Estimated by a model fitted to DFT

Compound, Functional, Remark, Interfacial work of separation [J m-2]
P4_32_12 ZnP2(001) with a P6_3/mmc Nb2AlC(0001) overlayer, estimated r2SCAN+rVV10, this method failed a lab check: work of separation, 2.48
Fm-3m CsF(110) with an I4_1/amd Sn(100) overlayer, estimated r2SCAN+rVV10, this method failed a lab check: work of separation, 0.42
F-43m GaAs(110) with an I4/mcm CoSn2(100) overlayer, estimated r2SCAN+rVV10, this method failed a lab check: work of separation, 0.82
R32 Ni3Se2(10-11) with an I4_1/amd Mo2N(001) overlayer, estimated r2SCAN+rVV10, -, 2.4
R-3m BaGeF6(11-20) with an Im-3m Li(110) overlayer, estimated r2SCAN+rVV10, this method failed a lab check: work of separation, 2.26
Pnma Ni2Si(001) with an Aem2 Ta3S2(010) overlayer, estimated r2SCAN+rVV10, -, 1.12
Fm-3m NbN(100) on Fd-3m Y2Ti2O7(100), estimated r2SCAN+rVV10, this method failed a lab check: work of separation, 1.45
scheelite-type CaMoO4(001) covered by Sb(0001), estimated r2SCAN+rVV10, this method failed a lab check: a work of adhesion's change between two substrates, 0.26
Fm-3m LaSb(100) with an I4/mcm Ta2B(101) overlayer, estimated r2SCAN+rVV10, -, 2.19
Fm-3m Cs2PtCl6(110) with an I4/mmm TiGa3(101) overlayer, estimated r2SCAN+rVV10, this method failed a lab check: work of separation, 0.96
Pm-3m HoMg(110) with a P6/mmm TaB2(10-11) overlayer, estimated r2SCAN+rVV10, -, 2.86
Fm-3m LaTe(100) with a P4/nmm ZrS(001) overlayer, estimated r2SCAN+rVV10, -, 0.77
Os(0001) on Ta-ended TaB2(0001) (aluminium diboride structure), estimated r2SCAN+rVV10, "this method has passed no lab check, and failed one on pairs that react", 6.15
R-3m RbLaO2(0001) with a R-3m RbSmS2(0001) overlayer, estimated r2SCAN+rVV10, -, 0.51
Fd-3m ScNi2(111) with a P6/mmm ZrB2(0001) overlayer, estimated r2SCAN+rVV10, -, 5.08
I4/mmm HfH2(112) on Pnma Ca2SiO4(110), estimated r2SCAN+rVV10, this method failed a lab check: work of separation, 0.91
P6222 NbGe2(10-10) on I41/a CaWO4(101), estimated r2SCAN+rVV10, this method failed a lab check: work of separation, 1.04
Pca2_1 Bi2MoO6(110) with a P-4m2 Si3Ge(110) [diamond structure (100)] overlayer, estimated r2SCAN+rVV10, -, 1.25
F-43m HoNiSb(110) with a P-3m1 ZrS2(0001) overlayer, estimated r2SCAN+rVV10, -, 1.13
Pnma Ca2SiO4(100) with a P6_3/m Nb3Se4(10-10) overlayer, estimated r2SCAN+rVV10, this method failed a lab check: work of separation, 1.1
rock salt-type ZrC(110) covered by Ni(111), estimated r2SCAN+rVV10, "this method has passed no lab check, and failed one on pairs that react", 4.45
F-43m AlP(110) with a Pm-3m ThTe(110) overlayer, estimated r2SCAN+rVV10, this method failed a lab check: work of separation, 1.46
Pm-3n Nb3Sn(110) with a P6_3/mmc Ta3AlC2(0001) overlayer, estimated r2SCAN+rVV10, -, 4.66
Pm-3m VTc(110) with a Pnnm Pd2B(110) overlayer, estimated r2SCAN+rVV10, -, 3.69